| crystal | symmetry | case | method | remark | result |
|---|---|---|---|---|---|
| TlVF2 | R-3m | - | ML-r2SCAN+U | - | K_0 61 GPa |
| orthorhombic yttrium niobium oxide YNbO4 | #41 | - | ML-HSE06 | - | clamped-ion dielectric permittivity ε(∞) 4.33 |
| rhombohedral bismuth cobalt silicide Bi2CoSi2 | #166 | - | ML-r2SCAN+rVV10 | - | K_0 54 GPa |
| hexagonal aluminum indium arsenide Al2InAs | #194 | - | ML-HSE06 | - | estimated band gap 0.00 eV |
| C49 ZrSi2(021)/B27-TiB(001) | - | - | ML-r2SCAN+rVV10 | this method failed a lab check | work of separation W_sep 3.54 J/m2 |
| CdSe0.625S0.375/Al0.75In0.25Sb heterojunction, strained to In0.125Al0.875Sb (001) | - | - | ML-HSE06 + spin-orbit coupling | this method failed a lab check | barrier height for electrons going from CdS0.375Se0.625 to In0.25Al0.75Sb 1.28 eV |
| TaSi3 on amorphous HfO2 | - | - | ML-r2SCAN | a learned potential made the glass | unrelaxed work of adhesion 1.76 J/m2 |
| Ni6ZnIn | P4/mmm | - | ML-r2SCAN | - | shear modulus G 73 GPa |
| amorphous Si76Sr16Mg8 oxide | - | - | an ML model of a learned potential | - | density 2.65 g cm⁻³ |
| Sr2MnWO6 | Pna21 | at 300 K | ML-r2SCAN+U | - | lattice thermal conductivity κ_l in the absence of isotopic disorder 2.21 W/(m·K) |
| Ca0.5Pb0.5Zr0.75Sn0.25O3/YScO3 heterojunction, strained to Ba0.5Sr0.5HfO3 (001) | - | - | an ML model of a dielectric-dependent hybrid + spin-orbit coupling | this method failed a lab check | barrier height for holes going from Ca0.5Pb0.5Zr0.75Sn0.25O3 to YScO3 0.70 eV |
| orthorhombic zinc gallium hafnium nitride ZnGaHfN3 | #20 | temperature: 300 | ML-r2SCAN | - | isotropic average of the lattice thermal conductivity tensor at 300 K without isotopic disorder (phonon Boltzmann equation, r2SCAN meta-GGA) 28.4 W/(m·K) |